1. Ba2InTiS5 (Cmc2_1): ML-r²SCAN+rVV10 hole mass 12.9 m_e
2. ZrPdPb (F-43m): ML-r2SCAN hole mass 0.68 m_e